Machine-learning estimates, not calculations

At the ML-estimated r2SCAN+rVV10 level, VB₂(10-12) (P6/mmm) on a Ca₄Bi₂O(001) (I4/mmm) substrate (remark: this method failed a lab check: work of separation) shows a work of separation per unit area of 1.49 J m⁻². According to ML-estimated r2SCAN+rVV10, Rh(110) (Fm-3m) on a CaCl₂(110) (Pnnm) substrate (remark: this method failed a lab check: work of separation) has a work of separation per unit area of 0.67 J m⁻². According to ML-estimated r2SCAN+rVV10, YPd₃(100) (Pm-3m) on a Ni₂B(101) (I4/mcm) substrate has a work of separation per unit area of 3.6 J m⁻². According to ML-estimated r2SCAN+rVV10, Fm-3m LaBi(100) on Fm-3m PbSe(100) (remark: this method failed a lab check: work of separation) has a work of separation per unit area of 0.75 J m⁻².